These notes report only estimates from a machine-learned model of what the named methods would give, not calculations or measurements. Some random noise has been added.

Q: What is the ML-hybrid DFT (HSE06) E_bind (neutral defects, > 0 is attractive) for Br_{O}-C_{Mg} in rock-salt MgO? A: 1.9 eV.
Modelling the Ag–vacancy complex (Ag_Si–V_Hf) in hafnon (hafnium silicate) with ML-hybrid DFT (HSE06), one finds that the pair binding energy for neutral pair from neutral constituents (energy cost of separating the pair) is 2.0 eV.
Applied to the Zn-Sc pair (Zn_Mo–Scᵢ) in 2H-MoS₂ (P6₃/mmc), ML-hybrid DFT (HSE06) gives the Eb (neutral defects, positive means attraction) as 3.6 eV.
For a system consisting of a complex of the H_Mo substitutional defect and the platinum adatom at nearest-neighbour separation in 1L MoTe<sub>2</sub> (remark: all defects neutral), the ML-hybrid DFT (HSE06) defect-pair binding energy is 4.0 eV.
The entry for Co on Sn's site next to La on Sn's site in alpha-SnO (P4/nmm) records the ML-hybrid DFT (HSE06) binding energy (positive if they attract) (between neutral defects) as 0.4 eV.
The short answer is that the ML-hybrid DFT (HSE06) binding energy E$_b$ (positive if bound) for neutral defects for a Ta–Zr defect pair (Ta$_\text{Hf}$–Zr$_\text{i}$) in orthorhombic HfO$_2$ (hafnia) (Pca2$_1$, no. 29) is 0.5 eV.
If ML-hybrid DFT (HSE06) is used for a complex of Co at the Hf position and a Zr self-interstitial in ordered Hf₀.₅Zr₀.₅O₂ (Pc, monoclinic, ordered mixed crystal), the resulting complex binding energy for neutral defects (positive means attraction) is 8.6 eV.
In the ML-hybrid DFT (HSE06) description of the nearest-neighbour configuration of a single palladium atom replacing W and one silver atom adsorbed on the sheet in 1L WS<sub>2</sub>, the pair binding energy (neutral charge states, negative if unbound) is 2.0 eV.
[ML-hybrid DFT (HSE06)] The pairing energy (neutral pair from neutral constituents, isolated defects minus complex) for the S<sub>O</sub>-F<sub>i</sub> associate in α-stannous oxide is 0.3 eV.
The ML-hybrid DFT (HSE06) functional places the binding energy (positive if they attract) (between neutral defects) for Br incorporated on the O sublattice next to Y incorporated on the Al sublattice (Br_O–Y_Al) in rhombohedral lanthanum aluminate (R-3c) at 0.18 eV.
System: O on As's site next to Sb on As's site in zinc-blende GaAs (F-43m); functional: ML-hybrid DFT (HSE06); association energy (neutral defects, > 0 is attractive): 0.6 eV.
Here the binding energy (positive if they attract) (between neutral defects) for C on N's site next to Ta on B's site in BN (F-43m) is given by ML-hybrid DFT (HSE06) as 4.5 eV.
